Estimates, from a fitted model

For each compound: ML-estimated band gap [eV]; ML-estimated Debye temperature [K]; ML-estimated formation enthalpy [eV/atom]; ML-estimated shear modulus G [GPa]
Rb2GeYb4O9 | 4.04 347 -3.11 50
Ba2Sr(BTe3)2 [C2/m] | 1.67 147 -1.00 11.6
PtI3.5Br0.5 | 0.86 124 -0.21 9.9
Ba2Zn0.2B1.9Gd0.1S5.2 | 3.21 243 -1.51 17.1
Ge4Se3O4 | 2.88 225 -1.13 16.0
Cs5.92K0.08Ho21Se34Cl | 1.86 191 -2.05 21.4
Bi0.53Sb1.47Te3 | 0.17 166 -0.13 19.3
MnSn2As4Se14 | 1.26 173 -0.25 12.7
TlPS4 | 2.47 172 -0.33 9.1
In3SiAg3Se8 | 1.63 175 -0.49 15.3
Rb2BaTe2 | 3.31 127 -1.51 7.7
CaAg0.99PAu0.01 | 0.80 321 -0.82 43.9
KHf2BiO6 | 3.42 402 -2.87 76
MnGeO2 [Pna21] | 2.62 370 -1.69 33.0
CuTe1.95Se0.05F | 0.88 190 -0.70 16.7
Tl0.1In0.9FeO3 | 1.94 477 -1.77 73
Ba2LuTa2NbO11 | 3.66 374 -3.33 69
InP0.94Sb0.06 | 1.21 293 -0.33 32.6
Ca0.03Cd0.97S | 2.53 212 -0.81 16.6
Cs0.75Rb0.25GeB3O7 [Pna21] | 5.61 428 -2.49 35.4
Ti0.95Si0.05O2 | 3.28 687 -3.26 82
Ba3SnSb2O8 | 3.03 293 -2.38 36.0
Mg0.12Ba2.88SiS5 [Pnma] | 3.67 245 -2.01 21.6
FeNiO2 | 2.46 481 -1.37 65
AlGaSe3 [P61] | 2.71 251 -0.99 21.6
Cu3LiHf2O6 | 3.47 350 -2.36 45.0
NiCo2O3 | 3.03 516 -1.29 72
LiNdO2 | 5.08 416 -3.11 54
Zn0.94Ga0.06P0.1S0.9 | 2.93 347 -0.97 33.9
SbTeO | 0.84 195 -0.77 20.2
Zn0.88Cd0.12Cu2SnSe4 | 1.01 245 -0.49 24.4
Mg2AgNdTe4 | 1.36 190 -1.05 18.6